Estimated by a model fitted to DFT

2H-WSe2 in P63/mmc, Ga on W's site next to interstitial H | ML-HSE | binding energy (positive if they attract) (Ga_W(-1) + H_i(+1) → Ga_W–H_i(0)): 0.7 eV
wurtzite GaN in P63mc, As on Ga's site next to P on Ga's site | ML-estimated HSE | binding energy (positive if they attract) (Fermi level at mid-gap): -1.22 eV
HfZrO4 (hafnium zirconium oxide) in Pc, Hf-site Li complexed with a H interstitial, chemically ordered alloy | ML-HSE | binding energy (positive if they attract) (Li_Hf(-3) + H_i(+1) → Li_Hf–H_i(-2)): 1.37 eV
monoclinic Ga2O3, Ga-site Mo complexed with a Li interstitial | surrogate HSE | binding energy (positive if they attract) (Mo_Ga(+1) + Li_i(+1) → Mo_Ga–Li_i(+2)): -0.35 eV
4H-SiC, C-site B complexed with C-site Be | estimated HSE | binding energy (positive if they attract) (B_C(0) + Be_C(0) → B_C–Be_C(0)): 1.21 eV
alpha-Al2O3, Al-site Sn complexed with an Al vacancy defect | surrogate HSE | binding energy (positive if they attract) (Sn_Al(+1) + v_Al(0) → Sn_Al–v_Al(+1)): 0.79 eV
ZnO (zinc oxide), O-site C complexed with Zn-site Fe | ML-predicted HSE | binding energy (positive if they attract) (C_O(0) + Fe_Zn(0) → C_O–Fe_Zn(0)): 1.22 eV
m-HfO2, O-site N complexed with O-site N | estimated HSE | binding energy (positive if they attract) (Fermi level at the host's own trapped hole's level): -2.02 eV
GaAs (gallium arsenide), Ga-site Al complexed with Ga-site Ti | ML-predicted HSE | binding energy (positive if they attract) (Fermi level at the valence band's top): -0.02 eV
monoclinic ZrO2 in P21/c, Cl on O's site next to Si on O's site | ML-HSE | binding energy (positive if they attract) (Cl_O(+1) + Si_O(-2) → Cl_O–Si_O(-1)): 0.79 eV
Si, substitutional Ga impurity complexed with a vanadium interstitial | ML-estimated HSE | binding energy (positive if they attract) (Ga_Si(-1) + vanadium_i(+2) → Ga_Si–vanadium_i(+1)): 1.1 eV
ceria (CeO2) in Fm-3m, B on Ce's site next to Hf on Ce's site | ML-HSE | binding energy (positive if they attract) (B_Ce(0) + Hf_Ce(0) → B_Ce–Hf_Ce(0)): 0.38 eV
β-Si3N4 in P63/m, Si-site Al complexed with Si-site Lu | ML-estimated HSE | binding energy (positive if they attract) (Al_Si(0) + Lu_Si(+1) → Al_Si–Lu_Si(+1)): 0.49 eV
bixbyite In2O3 in Ia-3, Ca on In's site next to Si on In's site | surrogate HSE | binding energy (positive if they attract) (between neutral defects): 2.66 eV
quartz (SiO2) in P3221, O-site N complexed with a Cr interstitial | ML-estimated HSE | binding energy (positive if they attract) (N_O(0) + Cr_i(+2) → N_O–Cr_i(+2)): 1.18 eV
Ge, H interstitial complexed with a Li interstitial | ML-predicted HSE | binding energy (positive if they attract) (between neutral defects): 1.44 eV
rutile SnO2 in P42/mnm, interstitial Be next to interstitial H | estimated HSE | binding energy (positive if they attract) (Fermi level at the conduction band's bottom): -0.26 eV
wurtzite AlN in P63mc, Be on Al's site next to interstitial Li | surrogate HSE | binding energy (positive if they attract) (Fermi level at mid-gap): 1.19 eV
CdTe (cadmium telluride), Cd-site Na complexed with Cd-site Si | ML-predicted HSE | binding energy (positive if they attract) (Na_Cd(-1) + Si_Cd(+2) → Na_Cd–Si_Cd(+1)): 0.69 eV
sinoite (Si2N2O), Si-site Nb complexed with Si-site Sb | ML-estimated HSE | binding energy (positive if they attract) (Nb_Si(0) + Sb_Si(-1) → Nb_Si–Sb_Si(-1)): 0.58 eV
InP (indium phosphide), Be interstitial complexed with a Be interstitial | ML-predicted HSE | binding energy (positive if they attract) (Be_i(+2) + Be_i(+2) → Be_i–Be_i(+4)): -1.34 eV
wurtzite BeO in P63mc, Be-site Hf complexed with O-site Te | ML-predicted HSE | binding energy (positive if they attract) (between neutral defects): 1.74 eV
rutile TiO2, Ti-site Sr complexed with a Ti vacancy defect | ML-estimated HSE | binding energy (positive if they attract) (Sr_Ti(-2) + v_Ti(-2) → Sr_Ti–v_Ti(-4)): 0.89 eV
MgO (magnesium oxide), Mg-site Al complexed with Mg-site Ge | surrogate HSE | binding energy (positive if they attract) (Al_Mg(+1) + Ge_Mg(-2) → Al_Mg–Ge_Mg(-1)): 1.13 eV